Within ML-r2SCAN, a-B0.51Si0.25P0.24O1.865 (remark: a learned potential made the glass) is found to have a static dielectric constant of 3.95.
Within ML-r2SCAN, a-Al0.69Hf0.31O1.655 (remark: a learned potential made the glass) is found to have a static dielectric constant of 11.9.
Within ML-r2SCAN, a-Si–N–H (31 at.% Si, 60 at.% N and 9 at.% H, ρ = 2.924 g/cm³) (remark: a learned potential made the glass) is found to have a static dielectric constant of 6.72.
amorphous As26Te11Se63 was studied in ML-r2SCAN (remark: a learned potential made the glass), where its static dielectric constant equals 12.7.
Within ML-r2SCAN, amorphous N62Si33P5 oxide (remark: a learned potential made the glass) is found to have a static dielectric constant of 5.90.
Within ML-r2SCAN, a-Hf0.72Y0.23Ti0.05O1.885 (remark: a learned potential made the glass) is found to have a static dielectric constant of 19.7.
Within ML-r2SCAN, a-Ge25Sb30Te45 (remark: a learned potential made the glass) is found to have a static dielectric constant of 40.3.
Within ML-r2SCAN, amorphous Te44Sn29Al27 oxide (remark: a learned potential made the glass) is found to have a static dielectric constant of 13.8.
a-Si0.95Hf0.05O2 was studied in ML-r2SCAN (remark: a learned potential made the glass), where its static dielectric constant equals 4.09.
amorphous Fe74Si18La8 oxide was studied in ML-r2SCAN (remark: a learned potential made the glass), where its static dielectric constant equals 13.2.
amorphous Lu40Si41B12Ba7 oxynitride with 42% N was studied in ML-r2SCAN (remark: a learned potential made the glass), where its static dielectric constant equals 11.5.
a-Si0.67Zr0.33O2 was studied in ML-r2SCAN (remark: a learned potential made the glass), where its static dielectric constant equals 7.25.
Within ML-r2SCAN, a-Hf0.61Sc0.39O1.805 (remark: a learned potential made the glass) is found to have a static dielectric constant of 19.9.
a-Al8Se40Si16Te36 was studied in ML-r2SCAN (remark: a learned potential made the glass), where its static dielectric constant equals 11.6.
Within ML-r2SCAN, amorphous Si46B23Fe21La10 oxynitride with 38% N (remark: a learned potential made the glass) is found to have a static dielectric constant of 9.1.
a-Ge16La19Te65 was studied in ML-r2SCAN (remark: a learned potential made the glass), where its static dielectric constant equals 26.8.
Within ML-r2SCAN, amorphous Al71Mg15Si14 oxide (remark: a learned potential made the glass) is found to have a static dielectric constant of 8.0.
a-Ga12Ge29S24Te35 was studied in ML-r2SCAN (remark: a learned potential made the glass), where its static dielectric constant equals 19.4.
a-La0.92Hf0.08O1.54 was studied in ML-r2SCAN (remark: a learned potential made the glass), where its static dielectric constant equals 26.6.
a-In0.58Zn0.25Ga0.1Al0.07O1.375 was studied in ML-r2SCAN (remark: a learned potential made the glass), where its static dielectric constant equals 14.6.
Within ML-r2SCAN, a-P28S6Sb36Se30 (remark: a learned potential made the glass) is found to have a static dielectric constant of 27.4.
Within ML-r2SCAN, a-Se0.8Ge0.1Si0.1 (remark: a learned potential made the glass) is found to have a static dielectric constant of 7.12.
a-Al19Sb39Se42 was studied in ML-r2SCAN (remark: a learned potential made the glass), where its static dielectric constant equals 22.2.
Within ML-r2SCAN, a-Ge0.81Si0.11In0.08O1.96 (remark: a learned potential made the glass) is found to have a static dielectric constant of 6.08.
Within ML-r2SCAN, a-Al0.62Zr0.22Lu0.16O1.61 (remark: a learned potential made the glass) is found to have a static dielectric constant of 12.6.
a-Pb28Sb25Se15Te32 was studied in ML-r2SCAN (remark: a learned potential made the glass), where its static dielectric constant equals 39.9.
Within ML-r2SCAN, amorphous Si86Zr14 oxynitride with 29% N (remark: a learned potential made the glass) is found to have a static dielectric constant of 6.69.
Within ML-r2SCAN, amorphous Ge19Sb36As12Se33 (remark: a learned potential made the glass) is found to have a static dielectric constant of 25.5.
Within ML-r2SCAN, a-Hf0.54Si0.38Zr0.08O2 (remark: a learned potential made the glass) is found to have a static dielectric constant of 11.7.
Within ML-r2SCAN, amorphous Bi53In36As11 oxide (remark: a learned potential made the glass) is found to have a static dielectric constant of 20.5.
Within ML-r2SCAN, a-Si0.79Bi0.21O1.895 (remark: a learned potential made the glass) is found to have a static dielectric constant of 6.20.
amorphous Ni37Hf34Si29 oxide was studied in ML-r2SCAN (remark: a learned potential made the glass), where its static dielectric constant equals 11.2.